We used a machine-learned model to estimate what the named method would give for every value below; these are not calculations or measurements. Some random noise has been added.

ML-r2SCAN+rVV10 puts the interfacial work of separation (both surfaces relaxed, impurity retained by the one that binds it more strongly) for Sn(100) in contact with zircon-type ZrSiO4(101) across an interface containing O at 1.05 monolayer coverage (remark: this method failed a lab check: a work of adhesion's change between two substrates) at 1.30 J/m2.
The ML-HSE06 binding energy (energy released when two neutral defects form a neutral pair) for a complex of interstitial H and an extra Ta atom between lattice sites at nearest-neighbour separation in SiGe (F-43m) is 1.3 eV.
Note on the GdSi2/Si(110) heterointerface hosting a single Nb interstitial (remark: an idealized interface): interface segregation energy (lowest-energy interface site minus semiconductor bulk site) with ML-r2SCAN is -2.6 eV.
Note on Te on the Ge sublattice at an interface site in the TiSi/Ge(110) stack (remark: an idealized interface): segregation energy (minimum dopant energy over interface sites minus its energy within the semiconductor) with ML-r2SCAN is about -2.8 eV.
With exchange and correlation described by ML-HSE06, the binding energy (cost of moving the two defects far apart, all species neutral) for one Be atom in place of a host Si atom paired with one Pd atom in place of a host Si atom at nearest-neighbour distance in SiGe is 0.7 eV.
The table lists the ML-r2SCAN relaxed film-substrate work of separation for the Mo(110)-on-MnP-type PtSi(111) interface carrying a sheet density of 9.0e14 O atoms per cm² (remark: not checked against measurements) as about 1.6 J/m2.
The ML-r2SCAN number for the work of separation after relaxation of the Mo(110)/Mo-ended cubic perovskite-type SrMoO3(001) stack with a sheet density of 3.2e14 C atoms per cm² between the layers (remark: not checked against measurements) is 1.6 J/m².
Note that the ML-HSE06 interstitial binding energy (relative to the existing neutral cluster and a distant neutral interstitial, positive if bound) for Ni at an interstitial site attached to a vacancy with three In on neighbouring lattice sites in germanium is about 1.52 eV.
Question: For C on the Si sublattice directly beside the H interstitial in orthorhombic Si2N2O, what is the pair binding energy (neutral charge states, negative if unbound) in ML-HSE06? Answer: 2.7 eV.
The ML-HSE06 data give the pair binding energy (energy of the isolated neutral defects minus that of the neutral pair) for a pair of adjacent defects in rhombohedral LaAlO3 comprising interstitial Mn and interstitial Pt as 1.2 eV.
If ML-r2SCAN is used for Sn on a host lattice site where Zn meets Si(111) (remark: an idealized interface), the resulting minimum segregation energy (interface minus semiconductor interior, at the most favourable site) is about -0.5 eV.
The binding energy (separated minus paired, all defects neutral) obtained with ML-HSE06 for interstitial O as a nearest neighbour of a single Hf atom replacing Si in SiGe is 1.60 eV.
System: the Sb_O substitutional defect with a single Ti atom replacing Ge as its nearest neighbour in quartz-type GeO2 (remark: all defects neutral); functional: ML-HSE06; pair binding energy: about -0.9 eV.
[ML-HSE06] The pair binding energy (neutral charge states, negative if unbound) for Br at a site normally held by O adjacent to P occupying one O site in TiO2 (P42/mnm) is 1.81 eV.
In the ML-HSE06 description of the centre in wurtzite ZnO resulting from the capture of the vanadium interstitial by the O monovacancy, the pair binding energy (energy of the isolated neutral defects minus that of the neutral pair) is about 1.26 eV.
In this work, the binding energy (drop in energy from two distant neutral defects to one neutral pair) for germanium with Se on a host lattice site sitting right next to a substitutional Sn atom at the ML-HSE06 level is about 0.46 eV.
Modelling W at a site normally held by Si immediately neighbouring a vacancy left by a missing Ge atom in SiGe with ML-HSE06, one finds that the pair binding energy (energy of the isolated neutral defects minus that of the neutral pair) is about 2.45 eV.
Within the ML-r2SCAN+rVV10 approximation, the separation energy per unit area (after relaxation, impurity kept on the side that minimizes the energy) for the Ta(110)/corundum-type Al2O3(11-20) junction incorporating B at a dose of 9.8e14 cm^-2 (remark: this method failed a lab check: a work of adhesion's change between two substrates) takes the value 1.79 J/m².
